ML estimates for materials that may not exist.

| Formula | Space group | Case | Functional | Remark | Result |
|---|---|---|---|---|---|
| Cs2WOF5 | I4mm, no. 107 | - | ML-r2SCAN+U+rVV10 | - | CBM effective mass 10.8 m₀ |
| copper niobium oxide CuNb3O8 | P2_1/c, no. 14 | Mg-on-Cu substitution, at the defect's most favorable μ limit | ML-r2SCAN with HSE06 band edges | further charges may be stable | defect formation enthalpy with the Fermi energy at midgap 0.39 eV |
| TiAl(101)–CoSi(001) interface | - | - | ML-r2SCAN+rVV10 | this method failed a lab check | work of separation W_sep 3.69 J/m2 |
| Hg0.1875Mg0.8125S/GaAs0.125P0.875 on GaAs(001) | - | - | ML-HSE06 with spin–orbit coupling | this method failed a lab check | valence-band offset (Hg0.1875Mg0.8125S minus GaAs0.125P0.875) -1.64 eV |
| amorphous As59Sb16S25 | - | - | ML-r2SCAN+D3 | a learned potential made the glass | energy of formation (E_form) 0.04 eV per atom |
| Al–Si–Te glass (43 at.% Al, 22 at.% Si and 35 at.% Te) | - | - | ML-r2SCAN+rVV10 | a learned potential made the glass | E-modulus 50.2 GPa |
| Fm-3m CdF2(110) on P4/nmm LaOF(001) | - | - | ML-r2SCAN+rVV10 with HSE06 band edges | - | valence-band offset (CdF2 minus LaOF) -2.86 eV |
| ordered Al0.4Sc0.6N | I4/mmm, no. 139 | (110) surface | ML-DFT-r2SCAN | - | specific surface energy 1.25 J/m2 |